# Properties predicted by machine learning for known or invented materials

At the ML-DFT (r2SCAN) level, Mg2Bi3Sb3O14 [P222, no. 16] shows a static dielectric constant κ of 26.2.
At the ML-r2SCAN and r2SCAN+rVV10 level, CaB2Se4 [Pa-3, no. 205] shows a static dielectric constant κ of 9.6.
According to ML-DFT (r2SCAN), Cs4BaScSi3H13 [P-31m] has a static dielectric constant κ of 8.5.
According to ML-hybrid DFT (HSE06), CaHf(BO3)2 [Pmc2_1, no. 26] has a static dielectric constant κ of 10.7.
According to ML-r2SCANh, KErO2 [R-3m] has a static dielectric constant κ of 12.8.
According to ML-r2SCAN and r2SCAN+rVV10, ordered MgSe0.6S0.4 [C2, no. 5] has a static dielectric constant κ of 6.6.
According to ML-hybrid DFT (HSE06), praseodymium oxyselenide [C2/c, no. 15] has a static dielectric constant κ of 16.7.
According to ML-DFT (r2SCAN), LaGaO3 [Pcca] has a static dielectric constant κ of 17.2.
At the ML-DFT (r2SCAN) level, Rb3B6O10Cl [R3m, no. 160] shows a static dielectric constant κ of 5.54.
According to ML-DFT (r2SCAN), BaRa2Ti3O9 [Pnma, no. 62] has a static dielectric constant κ of 57.2.
According to ML-hybrid DFT (HSE06), Sr2TiTa2TeO12 [P3, no. 143] has a static dielectric constant κ of 14.8.
At the ML-DFT (r2SCAN) level, Li3Ca3AlP4 [P6_3mc, no. 186] shows a static dielectric constant κ of 14.6.
According to ML-DFT (r2SCAN), NaHoGeO4 [Pnma, no. 62] has a static dielectric constant κ of 8.5.
At the ML-r2SCAN and HSE06 level, ErNpTl3BiO9 [P-3m1, no. 164] shows a static dielectric constant κ of 35.5.
At the ML-DFT (r2SCAN) level, Hf2WO7 [P-1, no. 2] shows a static dielectric constant κ of 23.2.
According to ML-r2SCAN+U, Zr2O3(CO3) [P-1, no. 2] has a static dielectric constant κ of 13.7.
According to ML-r2SCAN0, barium monoxide [Fm-3m, no. 225] has a static dielectric constant κ of 47.4.
At the ML-DFT (r2SCAN) level, Pb2ZrF8 [Pnma, no. 62] shows a static dielectric constant κ of 25.6.
According to ML-r2SCAN+U and HSE06, WTeBr9 [P2_1/m, no. 11] has a static dielectric constant κ of 9.1.
According to ML-DFT (r2SCAN), Y2(MoO4)3 [R-3c, no. 167] has a static dielectric constant κ of 6.9.
At the ML-r2SCANh level, Pb2HfO4 [Aea2, no. 41] shows a static dielectric constant κ of 35.1.
According to ML-DFT (r2SCAN), lithium hafnate [Cmmm, no. 65] has a static dielectric constant κ of 29.9.
At the ML-DFT (r2SCAN) level, lanthanum oxychloride [P4/nmm, no. 129] shows a static dielectric constant κ of 15.1.
According to ML-DFT (r2SCAN), BeZn3Te2O2 [Aem2, no. 39] has a static dielectric constant κ of 11.2.